Calculated results with some random noise added

approximate HSE06 predicts that substitutional Mg on the Al site next to Mg on the Al sublattice in rhombohedral LaAlO3 (R-3c) (remark: the host may rearrange around Mg_Al–Mg_Al(+1)) has a binding energy of the +1 complex of -0.04 eV.

approximate HSE06 predicts that substitutional Al on the Zn site directly beside Li occupying one Zn site in crystalline InGaZnO4, with Ga and Zn ordered in rows has a complex binding energy for total charge +1 of 0.2 eV.

approximate HSE06 predicts that Be on the Ga sublattice with a single C atom replacing O as its nearest neighbour in beta-Ga2O3 (C2/m) (remark: Be_Ga–C_O(+5) has rearranged away from the named sites; Be_Ga–C_O(+5) may not be converged; C_O(+5) may not be converged) has a binding energy (positive if they attract) (Fermi level at the host's own trapped hole's level) of 4.54 eV.

approximate HSE06 gives one N atom in place of a host O atom next to the Ca_Al substitutional defect in α-Al2O3 (remark: Ca_Al–N_O(+5) may not be converged) an energy released by the reaction Ca_Al(+2) + N_O(+3) → Ca_Al–N_O(+5) of 1.87 eV.